Estimated by a model fitted to DFT

Compound  Method  Remark  Ideal work of separation [J m⁻²]
Pa-3 PdAs2(100)/Fm-3m KCl(100) junction  estimated r2SCAN+rVV10  this method failed a lab check: work of separation  0.3
I4/mmm In(101)/R-3m Sb(0001) junction  estimated r2SCAN+rVV10  -  0.5